Learned estimates of DFT results for materials that may not exist (not calculations)

[ML-r2SCAN+rVV10 with HSE06 band edges] anti-K2NiF4-type Ca4Bi2O(001) on a rhombohedral Sb2Te2Se(0001) substrate: E_v(Ca4Bi2O) - E_v(Sb2Te2Se) = 0.85 eV
[ML-r2SCAN+rVV10 with HSE06 band edges] cubic CaSe(100) on an orthorhombic AlGaN2(010) [wurtzite (10-10)] substrate: E_v(CaSe) - E_v(AlGaN2) = 0.89 eV
[ML-r2SCAN+rVV10 with HSE06 band edges] C2/m AlNbO4(110) on Pnma SrCaGe(001): E_v(AlNbO4) - E_v(SrCaGe) = -4.43 eV
[ML-r2SCAN+rVV10 with HSE06 band edges] cubic ZnS(110) on a cubic RbI(100) substrate: E_v(ZnS) - E_v(RbI) = 0.12 eV
[ML-r2SCAN+rVV10 with HSE06 band edges] cubic SrCl2(110) on a kesterite-type Cu2ZnSnS4(100) substrate, coincidence cell 2: E_v(SrCl2) - E_v(Cu2ZnSnS4) = -1.23 eV
[ML-r2SCAN+rVV10 with HSE06 band edges] rhombohedral InSe(0001) on a rhombohedral KNdTe2(10-14) substrate (remark: 4f levels left out): E_v(InSe) - E_v(KNdTe2) = -0.92 eV
[ML-r2SCAN+rVV10 with HSE06 band edges] cubic spinel ZnAl2S4(110) on a hexagonal MgTe(11-20) substrate: E_v(ZnAl2S4) - E_v(MgTe) = -1.14 eV
[ML-r2SCAN+rVV10 with HSE06 band edges] cubic InSb(111)A on a monoclinic Te2O5(001) substrate: E_v(InSb) - E_v(Te2O5) = 2.78 eV
[ML-r2SCAN+rVV10 with HSE06 band edges] zinc-blende BN(110) on a rhombohedral B(01-12) substrate: E_v(BN) - E_v(B) = -2.87 eV
[ML-r2SCAN+rVV10 with HSE06 band edges] cubic NaBr(110) on a t-ZrO2(100) substrate: E_v(NaBr) - E_v(ZrO2) = 0.62 eV
[ML-r2SCAN+rVV10 with HSE06 band edges] I4/mmm BaO2(001) on Pnma Sb2Se3(100): E_v(BaO2) - E_v(Sb2Se3) = -0.30 eV
[ML-r2SCAN+rVV10 with HSE06 band edges] orthorhombic AlGaN2(100) [wurtzite (11-20)] on a rhombohedral Ga3PO7(11-20) substrate: E_v(AlGaN2) - E_v(Ga3PO7) = 1.69 eV